Neural-network predictions for known or invented materials:

ML-r2SCAN meta-GGA predicts that SrTiOF4 [Pbcm] has an averaged LO-phonon energy E<sub>LO</sub> of 55.6 meV. ML-r2SCAN meta-GGA predicts that LiAcPH [P4/nmm] has a r2SCAN gap without SOC of 0.99 eV. ML-r2SCAN+rVV10 shifted to the HSE06 gap gives RaSnSe2 [Pmc21] an index of refraction at 589 nm of 3.45. ML-r2SCAN meta-GGA predicts that Ca2Mg2Zn [Cmc21] has a mean atomic volume of 27.5 Å³/atom. ML-r2SCAN meta-GGA predicts that RhBiS [P213] has a maximum longitudinal piezoelectric modulus e of 0.15 C/m2. ML-r2SCAN meta-GGA predicts that La<sub>3</sub>Ag<sub>2</sub>Zn [P4/mmm] has a minimum reflectance of the dip of 52.2 %. ML-r2SCAN meta-GGA predicts that Ti9Cd2Tl2Al2C5 [R3m] has an intensity reflection coefficient at 633 nm of 50.4 %. ML-r2SCAN+rVV10 predicts that C<sub>13</sub>H<sub>17</sub>Br<sub>2</sub>NO [P2<sub>1</sub>] has a density of states effective mass of holes of 9.7 m_0. ML-r2SCAN meta-GGA predicts that LaMg2Zn2Zr2 [R-3m] has a L* value of 80.9. ML-r2SCAN+rVV10 gives CsY10Lu3S20 [R-3m] a minimum lattice contribution to the thermal conductivity of 0.542 W/(m·K). ML-r2SCAN meta-GGA gives GdMn4Sc8 [I4/mmm] an elastic stiffness constant C<sub>66</sub> of 32.6 GPa. ML-r2SCAN meta-GGA predicts that Sr<sub>2</sub>Ge<sub>3</sub>O<sub>8</sub> [P6<sub>3</sub>mc] has a band-gap shift per unit pressure of 55 meV/GPa.